Approximate values from a learned model for real and hypothetical materials:

According to ML-r2SCAN, a ZrAuAl(20-21) slab in P63mc, no. 186 has a workfunction of 4.0 eV. According to ML-r²SCAN+D4, a Ni5ZnTe(1 1 2) slab in P4/mmm, no. 123 has a workfunction of 4.7 eV. According to ML-r2SCAN, a TiAl3P(3 3 1) slab in Fm-3m, no. 225 has a workfunction of 4.2 eV. At the ML-r2SCAN level, a CaAl(1 1 2) slab in Cmcm, no. 63 shows a workfunction of 3.1 eV. At the ML-r²SCAN+rVV10 level, the (110) surface of Sc in Im-3m shows a workfunction of 3.6 eV. At the ML-RPBE level, a Pd3Zn4(2 0 -1) slab in C2/m, no. 12 shows a workfunction of 4.3 eV. At the ML-r2SCAN level, the (112) surface of EuGe2 in I41/amd shows a workfunction of 3.9 eV. According to ML-r2SCAN, a V6NiPd(3 1 2) slab in Pm-3, no. 200 has a workfunction of 4.0 eV.